Q: What does ML-r2SCAN+rVV10 with HSE06 band edges give for Pmmn Ag3Sn(001) on Fm-3m MgO(100) (remark: this method failed a lab check)?
A: The electron barrier is 3.74 eV.

Task: estimate the ML-r2SCAN+rVV10 with HSE06 band edges result for cubic TiC(100) deposited on δ-ZnCl2(110) (remark: this method failed a lab check).
Answer: electron barrier 2.43 eV

Q: What does ML-r2SCAN+rVV10 with HSE06 band edges give for cubic YPd3(100) deposited on trigonal SiO2(10-10) (remark: this method failed a lab check)?
A: The electron barrier is 3.46 eV.

Q: What does ML-r2SCAN+rVV10 with HSE06 band edges give for hexagonal Co(10-10) deposited on triclinic HfZrO4(001) [baddeleyite (001)] (remark: this method failed a lab check)?
A: The electron barrier is 1.52 eV.